{"formula": "Ca₃In₁₂Pd₈Pt₈", "sg": "No. 6", "xc": "ML-r²SCAN", "resistivity–mean free path product along the best axis [×10⁻¹⁶ Ω m²]": 13.8}
{"formula": "CaY3Sc6V18Fe8", "sg": "I-4", "xc": "ML-r²SCAN", "resistivity–mean free path product along the best axis [×10⁻¹⁶ Ω m²]": 18.4}
{"formula": "Al8Si", "sg": "I4/mmm", "xc": "ML-r²SCAN", "resistivity–mean free path product along the best axis [×10⁻¹⁶ Ω m²]": 5.99}
{"formula": "Y₆S₂BiAs₃", "sg": "No. 33", "xc": "ML-r²SCAN", "resistivity–mean free path product along the best axis [×10⁻¹⁶ Ω m²]": 23.9}
{"formula": "Pm₃Nb₂N₆", "sg": "No. 139", "xc": "ML-r²SCAN", "resistivity–mean free path product along the best axis [×10⁻¹⁶ Ω m²]": 23.4}
{"formula": "Ca3Ir2Ga9", "sg": "Immm", "xc": "ML-r²SCAN", "resistivity–mean free path product along the best axis [×10⁻¹⁶ Ω m²]": 15.9}
{"formula": "Mn₂Al₅", "sg": "No. 12", "xc": "ML-r²SCAN", "resistivity–mean free path product along the best axis [×10⁻¹⁶ Ω m²]": 16.9}
{"formula": "ordered CrMnRuGe₀.₅Si₀.₅", "sg": "No. 115", "xc": "ML-r²SCAN", "resistivity–mean free path product along the best axis [×10⁻¹⁶ Ω m²]": 16.0}
{"formula": "Zr₃PtAl₃", "sg": "No. 63", "xc": "ML-r²SCAN", "resistivity–mean free path product along the best axis [×10⁻¹⁶ Ω m²]": 9.6}
{"formula": "Sc₃RhRu₂", "sg": "No. 74", "xc": "ML-r²SCAN", "resistivity–mean free path product along the best axis [×10⁻¹⁶ Ω m²]": 8.3}
{"formula": "NbInCo₂Cu₃Ir", "sg": "No. 87", "xc": "ML-r²SCAN", "resistivity–mean free path product along the best axis [×10⁻¹⁶ Ω m²]": 17.9}
{"formula": "Ca₂RhN", "sg": "No. 122", "xc": "ML-r2SCAN+rVV10", "resistivity–mean free path product along the best axis [×10⁻¹⁶ Ω m²]": 8.6}
{"formula": "CaV2O2", "sg": "I4/mmm", "xc": "ML-r²SCAN", "resistivity–mean free path product along the best axis [×10⁻¹⁶ Ω m²]": 17.9}
{"formula": "Lu₅Mg₁₆Zr₂₀Al₂₄", "sg": "No. 43", "xc": "ML-r²SCAN", "resistivity–mean free path product along the best axis [×10⁻¹⁶ Ω m²]": 27.2}
{"formula": "Ca3RuW3Ge2", "sg": "C2/m", "xc": "ML-r²SCAN", "resistivity–mean free path product along the best axis [×10⁻¹⁶ Ω m²]": 15.9}
{"formula": "Y₂Al₂Cr₂RuAu", "sg": "No. 38", "xc": "ML-r²SCAN", "resistivity–mean free path product along the best axis [×10⁻¹⁶ Ω m²]": 20.1}